Estimates, from a fitted model

# ML-estimated dielectric constant; ML-estimated E_g [eV]; ML-estimated enthalpy of formation [eV atom⁻¹]; ML-estimated highest phonon frequency [cm-1]; ML-estimated room-temperature thermal conductivity [W/(cm K)]
Al12TiO20 [I23]: 13 5.25 -3.41 898 0.074
NdFeGe2O7: 14 2.56 -2.35 879 0.0349
Cs3Be3ZnH11: 6.7 5.03 -0.28 1878 0.0160
Co(InBr4)Br: 6.2 2.95 -0.86 254 0.0091
CaLuYO4: 21 5.51 -3.72 657 0.0208
O6SnTaTb: 20 4.05 -3.01 809 0.0385
Eu2HoNbO6: 24 1.88 -3.46 708 0.0205
CsNdTa2S7: 30 1.37 -1.48 450 0.0065
Ba1.35Ni1.65ZnNb2O9: 23 2.85 -2.53 849 0.0182
Sr2SmNbO6: 30 3.86 -3.37 763 0.0196
La2MnCoSe6 [P21/c]: 21 0.56 -1.41 243 0.0095
Ba2CoGe2Te0.14O6.86 [P-421m]: 9 3.14 -2.38 851 0.0196
RbNbSn3O9: 17 3.74 -2.18 889 0.0261
Ba2In6O11: 16 2.88 -2.17 658 0.0362
Ba5V4O15: 12 3.35 -3.03 903 0.0189
PbSn0.23Ti0.77O3: 230 3.72 -2.32 785 0.0148